Surrogate-model predictions for real and hypothetical materials (not first-principles results)

- tetragonal CuZn2GeSe4 (I4/mcm, no. 140): ML-r2SCAN meta-GGA B_0 61 GPa